ML-r2SCAN predicts that Ba2Zr2ZnInRh2 (#166) has a hydrostatic bulk modulus of 53 GPa. ML-r2SCAN gives BaAsTeO6 (#163) a hydrostatic bulk modulus of 86 GPa. ML-r2SCAN predicts that Li9Lu2Bi2Sb3O18 (#160) has a hydrostatic bulk modulus of 88 GPa. ML-r2SCAN+U predicts that Nd2CoInO6 (neodymium cobalt indium oxide) (#14) has a hydrostatic bulk modulus of 183 GPa.